Properties predicted by machine learning for real and hypothetical materials.

ML-r2SCAN run on Zn4Au2Ag5 in P63mc, #186 finished: transverse sound speed = 1.59 km/s
ML-r2SCAN run on Pt8Ca2Si in Amm2, #38 finished: transverse sound speed = 2.08 km/s
ML-r2SCAN run on La2HfSbAu2 in Fmmm, #69 finished: transverse sound speed = 1.61 km/s
ML-r2SCAN run on Cu5Ga5Te3As4 in P1, #1 finished: transverse sound speed = 2.40 km/s
ML-r²SCAN+rVV10 run on In3KSe4 in I422, #97 finished: transverse sound speed = 1.68 km/s
ML-r2SCAN run on Ag5Cu in Cmmm, #65 finished: transverse sound speed = 1.71 km/s
ML-r²SCAN+U run on NbTi3K4Ge2O12 in Pc, #7 finished: transverse sound speed = 3.42 km/s
ML-r2SCAN run on PtZnZr6 in P4/mmm, #123 finished: transverse sound speed = 2.19 km/s
ML-r2SCAN run on Co2Zn in I4/mmm finished: transverse sound speed = 2.79 km/s
ML-r2SCAN run on Pt3Ta in Pmmn, #59 finished: transverse sound speed = 2.21 km/s
ML-r2SCAN run on Ga12In12La3Ca2O3 in P4/mmm, #123 finished: transverse sound speed = 1.90 km/s
ML-r2SCAN run on NdGa3CuNi6Pd3 in I4mm finished: transverse sound speed = 2.37 km/s